Estimates for ideal, clean interfaces

| compound | theory | remark | work of interfacial separation [J/m²] |
|---|---|---|---|
| film of Pm-3m scandium trialuminide (111) on C2/m arsenic telluride (100) | ML-estimated r2SCAN+rVV10 | this method failed a lab check: work of separation | 1.1 |